Properties predicted by machine learning for real and hypothetical materials

| crystal | space group | method | resistivity times mean free path along worst axis [×10⁻¹⁶ Ω m²] |
|---|---|---|---|
| La$_{8}$SnGe$_{6}$MoPt$_{2}$ | #12 | ML-r²SCAN | 87 |
| YScS$_{2}$ | #166 | ML-r²SCAN | 11 |
| Nb3Si3P4Ir6Au2 | R3 | ML-r²SCAN | 55 |
| Ba$_{2}$NiGe | #160 | ML-r2SCAN+rVV10 | 106 |
| Pd$_{6}$SnBi$_{2}$ | #189 | ML-r²SCAN | 19 |
| Ta$_{4}$Zr$_{3}$Pt | #47 | ML-r²SCAN | 16 |
| Eu$_{5}$Nb$_{3}$S$_{12}$ | #189 | ML-r²SCAN | 255 |
| ordered Mg$_{1.25}$Zn$_{0.75}$Sc$_{5}$Al$_{0.5}$Ga$_{2.5}$ | #166 | ML-r²SCAN | 42 |
| BaPt$_{2}$Sn | #166 | ML-r²SCAN | 99 |
| RuRhZn | #107 | ML-r²SCAN | 15 |
| CaYBi$_{2}$Pt$_{2}$ | #127 | ML-r²SCAN | 54 |
| Sr$_{10}$Sc$_{7}$Al$_{10}$Bi$_{3}$ | #31 | ML-r²SCAN | 192 |
| YSc$_{15}$Zr$_{4}$ | #123 | ML-r²SCAN | 44 |
| Sr$_{5}$Mg$_{2}$Si$_{5}$Pt$_{3}$ | #187 | ML-r²SCAN | 161 |
| TiAgCo$_{2}$ | #123 | ML-r²SCAN | 28 |
| Sc$_{3}$BC$_{3}$ | #63 | ML-r²SCAN | 64 |
| CaZrRuTe$_{6}$ | #83 | ML-r²SCAN | 67 |
| Co$_{2}$Sn$_{3}$ | #15 | ML-r²SCAN | 80 |
| Li$_{7}$Zn$_{3}$GeC$_{3}$ | #164 | ML-r²SCAN | 199 |
| In$_{9}$Sn$_{2}$Sr | #123 | ML-r²SCAN | 14 |
| Cs | #70 | ML-r²SCAN | 32 |
| K14Rb3Pd11F19 | P4/mmm | ML-r²SCAN | 861 |
| La$_{3}$Pd$_{3}$Sn$_{8}$ | #71 | ML-r²SCAN | 48 |
| Y$_{2}$RhSi$_{2}$ | #107 | ML-r²SCAN | 34 |
| BaNiGa$_{4}$ | #51 | ML-r²SCAN | 24 |
| Ca$_{3}$Pd$_{2}$Ti$_{4}$ | #12 | ML-r²SCAN | 68 |
| ScCoGe | #129 | ML-r²SCAN | 39 |
| HfFeCoBe$_{2}$ | #119 | ML-r²SCAN | 17 |
| Ba$_{2}$AuGa$_{3}$Ge$_{4}$ | #115 | ML-r²SCAN | 117 |
| KNiCoSe$_{2}$ | #119 | ML-r²SCAN | 258 |
| Y5PS4 | Fmm2 | ML-r²SCAN | 19 |
| Fe$_{3}$Rh$_{4}$Zn | #166 | ML-r²SCAN | 23 |